Machine-learning estimates, not calculations

With ML-DFT-HSE06, we obtain for Mo hopping between interstitial positions in bixbyite indium oxide (space group Ia-3) (charge state +2) a migration barrier of 1.88 eV.
Calculations on Li on Ga's site next to W on Ga's site in beta-Ga2O3 (space group C2/m) with surrogate DFT-HSE06 (remark: shallow levels aren't counted) yield a transition level above valence band (0/-1) of 3.25 eV.
Calculations on the complex formed by substitutional Si and substitutional B in cubic diamond (carbon) with ML-predicted DFT-HSE06 yield a binding energy (positive if they attract) (Fermi level at the valence band's top) of 0.58 eV.
Calculations on the complex formed by F at an interstitial site and Lu substituting for Be in wurtzite beryllium oxide (space group P6_3mc) with ML-estimated DFT-HSE06 yield a binding energy (positive if they attract) (Lu_Be(+1) + F_i(-1) → Lu_Be–F_i(0)) of 1.72 eV.
Calculations on the complex formed by Sc substituting for W and Ge substituting for W in 2H-tungsten diselenide (space group P6_3/mmc) with ML-estimated DFT-HSE06 yield a binding energy (positive if they attract) (Fermi level at mid-gap) of -0.17 eV.
Calculations on the complex formed by Sn substituting for Si and Re substituting for Si in α-quartz silica (space group P3_221) with surrogate DFT-HSE06 (remark: shallow levels aren't counted) yield a transition level above valence band (+1/0) of 4.16 eV.
With ML-estimated DFT-HSE06, we obtain for interstitial F next to interstitial N in MgO (space group Fm-3m) (remark: shallow levels aren't counted) a transition level above valence band (0/-1) of 3.27 eV.
Calculations on the complex formed by an O vacancy and Be substituting for Hf in monoclinic hafnium oxide (space group P2_1/c) with ML-estimated DFT-HSE06 yield a binding energy (positive if they attract) (Fermi level at mid-gap) of 2.28 eV.
Calculations on Ag on Si's site next to a vacancy of Si in zinc-blende SiGe (space group F-43m) (an ordered alloy) with ML-estimated DFT-HSE06 yield a binding energy (positive if they attract) (Ag_Si(-1) + v_Si(-1) → Ag_Si–v_Si(-2)) of 0.67 eV.
With estimated DFT-HSE06, we obtain for the complex formed by substitutional Pt and substitutional Br in Si (silicon) (remark: shallow levels aren't counted) a transition level below conduction band (+3/+2) of 1.13 eV.
Calculations on the complex formed by Cr at an interstitial site and Ga substituting for Al in theta-alumina with ML-DFT-HSE06 yield a binding energy (positive if they attract) (Ga_Al(0) + Cr_i(0) → Ga_Al–Cr_i(0)) of 0.26 eV.
With ML-predicted DFT-HSE06, we obtain for the complex formed by Na at an interstitial site and an As vacancy in AlAs (aluminum arsenide) a binding energy (positive if they attract) (v_As(+1) + Na_i(+1) → v_As–Na_i(+2)) of 0.22 eV.
With surrogate DFT-r2SCAN, we obtain for B hopping between interstitial positions in rock-salt zirconium nitride (space group Fm-3m) a migration barrier of 1.72 eV.
Calculations on the complex formed by S substituting for As and Mn substituting for Ga in GaAs (gallium arsenide) with estimated DFT-HSE06 yield a binding energy (positive if they attract) (Mn_Ga(0) + S_As(+1) → Mn_Ga–S_As(+1)) of 0.37 eV.
With ML-estimated DFT-HSE06, we obtain for La on Zr's site next to interstitial Cu in HfZrO4 (space group Pc) (an ordered alloy) (remark: shallow levels aren't counted) a transition level above valence band (0/-2) of 4.83 eV.
Calculations on Sb on La's site next to a vacancy of O in rhombohedral LaAlO3 (space group R-3c) with estimated DFT-HSE06 (remark: shallow levels aren't counted) yield a transition level above valence band (0/-2) of 4.49 eV.